Q: What does ML-r2SCAN+rVV10 give for KSrP [P-62m] (remark: without LO-TO splitting)?
A: The top zone-centre optical mode is 221 cm^-1.